Rough figures, taken from calculations and perturbed at random.

For the Eb(sol–vac) (attraction positive) for vacancy-assisted diffusion of substitutional indium on silver sites in Ag (Fm-3m, fcc), the approximate DFT (r2SCAN) value is 0.2 eV.
As for vacancy-assisted diffusion of substitutional silver on niobium sites in Nb (Im-3m, bcc), the Eb(sol–vac) (attraction positive) with approximate DFT (r2SCAN) comes out at 0.15 eV.
Here the Eb(sol–vac) (attraction positive) for Ge migration by the vacancy mechanism in Au (Fm-3m, fcc, on Au's site, paired with a vacancy of Au) is given by approximate DFT (r2SCAN) as about 0.15 eV.
For the Eb(sol–vac) (attraction positive) for vacancy-assisted diffusion of substitutional platinum on niobium sites in Nb (Im-3m, bcc), the approximate DFT (r2SCAN) value is 0.4 eV.
For the Eb(sol–vac) (attraction positive) for vacancy-assisted diffusion of substitutional niobium on titanium sites in Ti (P63/mmc, hcp), the approximate DFT (r2SCAN) value is 0.1 eV.
With approximate DFT (r2SCAN), the Eb(sol–vac) (attraction positive) for vacancy-assisted diffusion of substitutional tin on tungsten sites in W (Im-3m, bcc) is 0.9 eV.
Approximate DFT (r2SCAN) puts the Eb(sol–vac) (attraction positive) for vacancy-assisted diffusion of substitutional aluminum on niobium sites in Nb (Im-3m, bcc) at about 0.31 eV.
Based on approximate DFT (r2SCAN), the Eb(sol–vac) (attraction positive) for Mg migration by the vacancy mechanism in Ru (P63/mmc, hcp, on Ru's site, paired with a vacancy of Ru) is estimated at about 0.3 eV.
The value we adopt for the approximate DFT (r2SCAN) Eb(sol–vac) (attraction positive) of Nb migration by the vacancy mechanism in Ir (Fm-3m, fcc, on Ir's site, paired with a vacancy of Ir) is -0.04 eV.
Within the approximate DFT (r2SCAN) approximation, the Eb(sol–vac) (attraction positive) for vacancy-assisted diffusion of substitutional vanadium on copper sites in Cu (Fm-3m, fcc) takes the value about 0.0 eV.
The approximate DFT (r2SCAN) value of the Eb(sol–vac) (attraction positive) for vacancy-assisted diffusion of substitutional manganese on titanium sites in Ti (P63/mmc, hcp) is 0.08 eV.
Modelling vacancy-assisted diffusion of substitutional palladium on molybdenum sites in Mo (Im-3m, bcc) with approximate DFT (r2SCAN), one finds that the Eb(sol–vac) (attraction positive) is 0.51 eV.
We report the approximate DFT (r2SCAN) Eb(sol–vac) (attraction positive) for vacancy-assisted diffusion of substitutional indium on aluminum sites in Al (Fm-3m, fcc) as 0.3 eV.
In the case of vacancy-assisted diffusion of substitutional tungsten on platinum sites in Pt (Fm-3m, fcc), the Eb(sol–vac) (attraction positive) from approximate DFT (r2SCAN) is about 0.1 eV.
The table lists the approximate DFT (r2SCAN) Eb(sol–vac) (attraction positive) for Ti migration by the vacancy mechanism in Ni (Fm-3m, fcc, on Ni's site, paired with a vacancy of Ni) as 0.08 eV.
The approximate DFT (r2SCAN) Eb(sol–vac) (attraction positive) for Zn migration by the vacancy mechanism in Ni (Fm-3m, fcc, on Ni's site, paired with a vacancy of Ni) is 0.0 eV.
In the case of vacancy-assisted diffusion of substitutional silver on tungsten sites in W (Im-3m, bcc), the Eb(sol–vac) (attraction positive) from approximate DFT (r2SCAN) is about 0.6 eV.
The Eb(sol–vac) (attraction positive) for vacancy-assisted diffusion of substitutional silicon on tantalum sites in Ta (Im-3m, bcc), according to approximate DFT (r2SCAN), is 0.56 eV.
